Surrogate-model predictions

With ML-r2SCAN+rVV10, we obtain for a film of trigonal Co2AlSi2(0001) on L12 Ni3Si(110) an ideal work of separation of 4.78 J/m^2.
With ML-r2SCAN+rVV10, we obtain for Pa-3 RuTe2(100) on Fm-3m SrSe(100) an ideal work of separation of 0.44 J/m^2.
Calculations on Fm-3m Co2MnSn(100) on P-6m2 MoP(10-11) with ML-r2SCAN+rVV10 yield an ideal work of separation of 4.39 J/m^2.
Calculations on a film of cubic CuBr(110) on rhombohedral GaF3(10-14) with ML-r2SCAN+rVV10 yield an ideal work of separation of 0.46 J/m^2.
Calculations on a film of hexagonal WB2(10-12) on hexagonal TaS2(0001) with ML-r2SCAN+rVV10 yield an ideal work of separation of 1.46 J/m^2.
Calculations on a film of wurtz-kesterite Ag2ZnSiS4(010) on tetragonal PbTiO3(100) with ML-r2SCAN+rVV10 yield an ideal work of separation of 0.55 J/m^2.
Calculations on a film of trigonal Zr5Te6(11-20) on orthorhombic YAlO3(001) with ML-r2SCAN+rVV10 (remark: this method failed a lab check: work of separation) yield an ideal work of separation of 1.22 J/m^2.
Calculations on a film of CsCl-type PrCd(100) on tetragonal InBi(001) with ML-r2SCAN+rVV10 yield an ideal work of separation of 1.73 J/m^2.
With ML-r2SCAN+rVV10, we obtain for a film of orthorhombic Ir2Si(001) on hexagonal Tm(0001) an ideal work of separation of 4.73 J/m^2.
With ML-r2SCAN+rVV10, we obtain for a film of perovskite Ti3AlC(110) on orthorhombic Zr3AlN(001) an ideal work of separation of 3.68 J/m^2.
Calculations on a film of tetragonal TaMoN(001) on rock-salt LiF(100) with ML-r2SCAN+rVV10 (remark: this method failed a lab check: work of separation) yield an ideal work of separation of 0.7 J/m^2.
Calculations on I4/mmm NbPd3(001) on Fd-3m Fe3O4(100) with ML-r2SCAN+rVV10 yield an ideal work of separation of 2.68 J/m^2.